Learned estimates of DFT results for materials that may not exist.

Tl2CdF4 (I4/mmm, no. 139) was studied in ML-r²SCAN, where its ΔH_f equals -2.14 eV atom⁻¹.
Within ML-r²SCAN, a neutral Ag vacancy in AgGa2 (I4/mcm, no. 140) (silver-rich environment) is found to have a ΔE_f of 0.36 eV.
Tl2Cr2Te7 (P-1, no. 2) was studied in ML-r²SCAN, where its shear modulus of elasticity equals 8.7 GPa.
Within ML-r2SCAN+rVV10, C13H11N3OS (P-1, no. 2) is found to have a m_h* of 8.5 m0.
Within ML-r2SCAN+U, Cs2MoF6 (Immm, no. 71) (remark: without LO-TO splitting) is found to have a top zone-centre optical mode of 580 cm⁻¹.
Within ML-r2SCAN+D3, amorphous Te55Ge27Si18 (remark: a learned potential made the glass) is found to have an estimated electronic band gap ignoring tail states of 1.11 eV.
The (103) facet of TaPd2Si2 (I4/mmm, no. 139) was studied in ML-r²SCAN, where its γ_surf equals 1.40 J/m2.
The (10-10) facet of Mg3Ti5Cu3Mo5O2 (P-62m, no. 189) was studied in an ML model of the study of adsorption in HSE06+D4 (starting from r2SCAN's structures), where its HSE06+D4 adsorption energy of hydrogen equals -1.20 eV.